Learned estimates of DFT results for possibly hypothetical materials (not calculations).

ML-HSE06 + spin-orbit coupling predicts that the interface of In0.875Al0.125As0.1875P0.8125 with In0.4375Al0.5625As0.75Sb0.25, coherently strained to (001)-oriented GaSb (remark: this method failed a lab check) has a hole barrier from the first layer into the second of -0.24 eV.

ML-r2SCAN+rVV10 predicts that C6H2N2S2 (P-1) has an estimated band gap of 1.99 eV.

ML-r²SCAN predicts that Cs9Si9B3P26 (#10) (at a temperature of 300 K) has an isotopically pure lattice thermal conductivity of 1.05 W/(m K).

ML-r²SCAN gives the manganese cobalt arsenide MnCoAs2 (#164) a plasma frequency of 4.72 eV.